Estimated by a model fitted to DFT

We ran ML-estimated r2SCAN+rVV10 on rhombohedral LaAlO3(11-20) with a LiAlSi(110) overlayer and found that its work of separation is 1.6 J/m².
When Bi2Ru2O7(111) with a Nb3Au(111) overlayer is calculated with ML-estimated r2SCAN+rVV10, the work of separation is 4.8 J/m².
When Pm-3m Ti3AlC(100) on P42/mnm GeO2(100) is calculated with ML-estimated r2SCAN+rVV10 (remark: this method failed a lab check: work of separation), the work of separation is 3.9 J/m².
When Rh(111) with a ZrRh3(111) overlayer is calculated with ML-estimated r2SCAN+rVV10, the work of separation is 5.2 J/m².
When GaF3(10-14) with a tetragonal BaTiO3(100) overlayer is calculated with ML-estimated r2SCAN+rVV10, the work of separation is 1.2 J/m².
We ran ML-estimated r2SCAN+rVV10 on I4/mcm Hf2Si(211) on Fd-3m Ge(100) (remark: this method failed a lab check: work of separation) and found that its work of separation is 2.4 J/m².
When Sr2SnS4(010) with a Cs2SnCl6(110) overlayer is calculated with ML-estimated r2SCAN+rVV10, the work of separation is 0.3 J/m².
We ran ML-estimated r2SCAN+rVV10 on ZrRh3(110) with a TbZn(110) overlayer and found that its work of separation is 4 J/m².